Among its properties, Eu3Ir(ClN)3 has an ML-estimated tensile modulus of 120 GPa.